Estimates, from a fitted model

# ML-estimated band gap [electronvolts]; ML-estimated high-frequency dielectric constant; ML-estimated atomic volume Ω [Å³]
Ho0.94Nd0.06H3O3, 5.60 3.3 8.69
Ge0.92Ti0.08O2, 4.36 3.4 12.00
CuHfN2, 1.54 11 11.70
Hg3SbS4Cl (P63mc), 2.31 7.0 24.6
Nd3SiAgO7, 3.95 4.0 14.11
TlBi2S4Cl0.8Br0.2, 1.37 9 25.6
Sr3Ge6O12N2, 4.37 3.2 13.96
Rb2Gd2P2Se9, 2.21 5.7 29.3